tetragonal HfMg₂N₄PtSc₂ (space group I4/mmm, no. 139) was studied in ML-r²SCAN, where its ΔHf equals -1.60 eV/atom. Within ML-r2SCAN+rVV10, the (101̄4) surface of rhombohedral CsLaSe₂ (space group R3̄m, no. 166) is found to have an ionization energy of 4.58 eV. Within ML-r2SCAN+rVV10, B24C3O2 (space group Cm) is found to have an estimated energy band gap of 2.54 eV. Within ML-PBEsol+U, monoclinic AlInNi₂O₅ (space group P2₁, no. 4) is found to have a low-frequency dielectric constant of 11.1. Within ML-r²SCAN, orthorhombic B₈ScTa₂Ti (space group Pmmm, no. 47) is found to have a plasma frequency ωp of 5.47 eV. the P3̄m1 Ag₂F (011̄1)/P2₁/c Ca₃WO₆ (101̄) contact was studied in ML-r2SCAN+rVV10 with HSE06 band edges (remark: this method failed a lab check), where its φBn equals 1.80 eV. Within ML-r2SCAN+rVV10 with HSE06 band edges, a Pd dopant on a Zn site in tetragonal CdMg₂Se₄Zn (space group I4̄2m, no. 121) (remark: further charges may be stable) is found to have an acceptor ionization energy (-1/0) of 1.87 eV. amorphous (SiO₂)₀.₆₃₅(La₂O₃)₀.₁₉₈(TiO₂)₀.₁₆₈ was studied in ML-r²SCAN (remark: a learned potential made the glass), where its total dielectric constant (electronic + ionic) equals 12.3. Within ML-r2SCAN+rVV10 with HSE06 band edges, Pna2₁ CdP₂ (100) with a Fm3̄m YN (100) overlayer is found to have a VBM of YN relative to CdP₂ of -0.09 eV. Within ML-r2SCAN+rVV10, rhombohedral Ge₁₁Mg₄Se₂₄Sn (space group R3, no. 146) is found to have a ΔHf of -0.49 eV/atom. triclinic C₃BiH₉ (space group P1̄, no. 2) was studied in ML-r2SCAN+rVV10, where its hole effective mass equals 2.33 mₑ. Within an ML model of a learned potential, amorphous (SiO₂)₀.₃₇₂(MgO)₀.₃₄₆(Ta₂O₅)₀.₁₄₁(Y₂O₃)₀.₁₄₁ is found to have a mass density ρm of 4.74 g cm⁻³. The (001) surface of monoclinic GaGePt₂Se₈ (space group C2/m, no. 12) was studied in ML-r²SCAN, where its electron work function equals 5.77 eV. orthorhombic AsBa₂Ge₃P₅Sn (space group Pnma, no. 62) was studied in ML-evGW0, where its estimated energy band gap equals 1.69 eV. Within ML-r²SCAN, tetragonal Ni₄SiZn₂ (space group P4/mmm, no. 123) is found to have a plasma frequency ωp of 5.37 eV. monolayer ZrS3 on Pb(110) was studied in ML-r2SCAN+rVV10, where its work per unit area to rigidly separate the interface equals 0.41 J/m². hexagonal Si₃Ti₅ (space group P6₃/mcm, no. 193) was studied in ML-r²SCAN, where its orientation-averaged linear expansion coefficient α(300 K) equals 7.6 10⁻⁶/K. Within ML-r2SCAN+rVV10, orthorhombic CsI₃Yb (space group Pnma, no. 62) is found to have a compression modulus of 17.6 GPa. tetragonal Re₂Si₂Ti (space group I4/mmm, no. 139) was studied in ML-r²SCAN, where its plasma frequency ωp equals 4.20 eV. Ca2Lu2HfTiBi2Se12 (space group Cmcm) was studied in ML-r²SCAN, where its average lattice thermal conductivity κL at room temperature without isotope scattering (Boltzmann transport equation, r2SCAN) equals 1.17 W/m·K. Within ML-r2SCAN+rVV10, the (110) surface of cubic Au₂InMg (space group Fm3̄m, no. 225) is found to have an electron work function of 4.42 eV. Within ML-r²SCAN, LiSc4Cu2AgO8 (space group I4/mmm) is found to have an estimated energy band gap of 1.60 eV. Within ML-r²SCAN, monoclinic NiO₆Sc₂Ti (space group P2₁/c, no. 14) is found to have a ΔHf of -3.15 eV/atom. Within ML-HSE, triclinic LuRbSe₂ (space group P1̄, no. 2) is found to have an estimated energy band gap of 2.86 eV.